Approximate values: calculated results with some random noise added.

At the approximate r²SCAN level, the energy of an interstitial at the interface relative to the main interface site for the Cu interstitial at the interface between Ge and the Si(001) substrate (areal density 1.69 × 10¹⁴ cm⁻²) (remark: another sort of site lies lower) is 0.0 eV.
Our approximate HSE06 estimate of the (2-/3-) level's depth below the conduction band minimum for the V_O–V_Zr center in monoclinic zirconia (P2_1/c, no. 14) is 0.1 eV.
Estimated valence-band offset (first layer minus the second layer) for the germanium/In0.0625Ga0.9375As0.6875P0.3125 heterojunction, strained to Ge (110) (approximate HSE06+SOC): about 0.67 eV.
Approximate r²SCAN (VASP, relaxed) puts the electron Schottky barrier shift ΔφBn for P for Si in the film (site 1, with 3 Ti and 2 Si as neighbours) at a contact of amorphous Ti0.50Si0.50 on Si, sample 7 at 0.08 eV.
Method: approximate PBE0; property: (4+/0) level relative to the valence band maximum; structure: the C_Al–N_O center in α-alumina (R-3c, no. 167) (remark: C_Al–N_O(+4) has rearranged away from the named sites); value: about 2.1 eV.
The table lists the approximate r²SCAN (VASP, relaxed) segregation energy with respect to a bulk site for Se for Si in plane 1 (site 4, with 4 Ti, 1 Ge and 2 Si as neighbours) at a contact of amorphous Ti0.50(Si,Ge)0.50 on Si0.5Ge0.5, sample 2 as about -1.45 eV.
Method: approximate r²SCAN; property: energy difference ΔE for Si-site substitution in the first Si0.5Ge0.5 atomic layer, measured from the main interface site; structure: Tl substituting for Ge or Si at the Si0.5Ge0.5/Si(001) heterointerface (areal density 1.69 × 10¹⁴ cm⁻²) (remark: the alloy is an ordered stand-in); value: about 0.06 eV.
With exchange and correlation described by approximate r²SCAN, the E_mig along [0 0 1] for interstitial C (C_i) diffusion in β-silicon nitride (charge state -2) is 1.66 eV.
